| crystal | symmetry | case | functional | remark | result |
|---|---|---|---|---|---|
| glassy (ZnO)$_{0.51}$(HfO$_{2}$)$_{0.36}$(ZrO$_{2}$)$_{0.07}$(SiO$_{2}$)$_{0.06}$ | - | - | ML-r2SCAN | a learned potential made the glass | static relative permittivity ε$_{r}$ 16.0 |
| In$_{6}$MoO$_{12}$ (indium molybdenum oxide) | R3 | - | ML-r2SCAN | - | isotopically pure average lattice thermal conductivity at 300 K (r2SCAN, BTE) 2.84 W/m·K |
| P-3m1 SnS2(0001) on I41/amd CaCrO4(100) | - | - | ML-r2SCAN+rVV10 with HSE06 band edges | - | valence-band edge of SnS$_{2}$ above that of CaCrO$_{4}$ 1.17 eV |
| La2Au6Ge | C2/m | (31-3) surface | ML-r2SCAN | - | vacuum work function 3.90 eV |
| HgSbO2 | P21/c | - | ML-r2SCAN+rVV10 | - | predicted energy band gap 1.25 eV |
| NaLaScSbO6 | Pc | - | ML-r2SCAN | - | predicted energy band gap 4.61 eV |
| NdHg(100) on top of ZnO(11$\bar{2}$0) | - | - | ML-r2SCAN+rVV10 with HSE06 band edges | this method failed a lab check; 4f levels left out | n-type Schottky barrier height -0.09 eV |
| glassy Ge$_{31}$As$_{55}$Se$_{14}$ (at.%) | - | - | an ML model of a learned potential | - | density 4.75 g/cc |
| KTa$_{0.5}$Nb$_{0.5}$O$_{3}$/KNbO$_{3}$ on a (001) LaAl$_{0.25}$Sc$_{0.75}$O$_{3}$ substrate | - | - | an ML model of a dielectric-dependent hybrid with spin–orbit coupling | this method failed a lab check | conduction-band edge of KNbO$_{3}$ above that of KTa$_{0.5}$Nb$_{0.5}$O$_{3}$ -0.28 eV |
| CaIn$_{2}$P$_{2}$(0001)/Ca$_{4}$Sb$_{2}$O(001) heterostructure | - | - | ML-r2SCAN+rVV10 with HSE06 band edges | - | valence-band edge of CaIn$_{2}$P$_{2}$ above that of Ca$_{4}$Sb$_{2}$O 0.71 eV |
| β-Ga$_{2}$O$_{3}$(100)–Ti$_{2}$AlC interface | - | - | ML-r2SCAN | - | interfacial energy -3.36 J/m2 |
| intermetallic FePd$_{14}$Au | Amm2 | - | ML-r2SCAN | - | plasma energy 4.81 eV |
| glassy As$_{14}$Sb$_{50}$Te$_{36}$ (at.%) | - | - | ML-r2SCAN with HSE06's shift | a learned potential made the glass; this method failed a lab check | predicted optical band gap (Tauc) 0.40 eV |
| Sr4La3YAl16 | Pmma | - | ML-r2SCAN | - | mean linear CTE at 300 K 13.0 ×10⁻⁶ K⁻¹ |
| Ba$_{3}$MgIrO$_{6}$ (barium magnesium iridium oxide) | Fddd | - | ML-HSE06 | - | optical dielectric constant 4.46 |
| Li$_{4}$AuI$_{5}$ (lithium gold iodide) | R3m | - | ML-r2SCAN+rVV10 | - | G-modulus 5.3 GPa |
| YAgTh2Te6 | C2/m | (201) surface | ML-r2SCAN | - | surface energy 0.27 J/m2 |
| CrMo4O8 | P-1 | (10-1) surface | ML-r2SCAN | - | surface energy 1.27 J/m2 |
| Ra$_{3}$Sr$_{3}$Sb$_{2}$N$_{2}$ | P6$_{3}$/mmc | lanthanum on the radium site (La$_{\mathrm{Ra}}$) | ML-HSE06 | further charges may be stable | (+1/0) defect level above the top of the valence band 1.37 eV |
| ZrGe$_{2}$(021) on top of ZnSe(110) | - | - | ML-r2SCAN+rVV10 with HSE06 band edges | this method failed a lab check | n-type Schottky barrier height 0.75 eV |
| BaNb$_{8}$O$_{14}$ (barium niobium oxide) | Pbam | - | ML-r2SCAN | - | m$_{h}$ 4.0 m_0 |
| crystalline Al$_{3}$W in contact with a-ZrO$_{2}$ | - | - | ML-r2SCAN | a learned potential made the glass | unrelaxed W$_{sep}$ 2.26 J/m2 |
| Sr$_{2}$TeO$_{5}$ | Cmcm | - | ML-r2SCAN | - | predicted energy band gap 2.79 eV |
| β-Ga$_{2}$O$_{3}$($\bar{2}$01)–Ti$_{2}$AlC interface | - | - | ML-r2SCAN with HSE06 band edges | this method failed a lab check | n-type Schottky barrier height -0.40 eV |